| Compound | Space group | System | Theory | Remark | Result |
|---|---|---|---|---|---|
| hexagonal La₃AuGeS₇ | P6₃ | - | ML-r2SCAN | - | shear modulus 34 GPa |
| GeAs2Au2O10 | C2/c | - | ML-r2SCAN | - | mean lattice thermal conductivity with one isotope of each element at 300 K by the Boltzmann equation in r2SCAN 6 W/(m K) |
| CaFe2O4-type SrSc₂O₄(110) surface | - | - | ML-r2SCAN | - | ionization energy 5.0 eV |
| BAs | F-43m | C on As's site | ML-DD-RSH-CAM | further charges may be stable | transition level above valence band (+1/0) 0.0 eV |
| Ta solute in Pd at 550 K | - | - | ML-r2SCAN | - | free energy of segregation to grain boundaries -0.1 eV |
| 1L MoTe₂–amorphous La₀.₆Ta₀.₄O₁.₉ interface | - | - | ML-r2SCAN with hybrid band edges | a learned potential made the glass; this method failed a lab check | electron barrier 2.5 eV |
| lanthanum zirconium silicon oxide glass (Zr/(La+Zr+Si) = 0.25, Si/(La+Zr+Si) = 0.11) | - | - | ML-r2SCAN | a learned potential made the glass | static dielectric constant 23 |
| triclinic CsRbBi₂Cl₈ | P-1 | - | ML-HSE06 | - | estimated band gap 4.5 eV |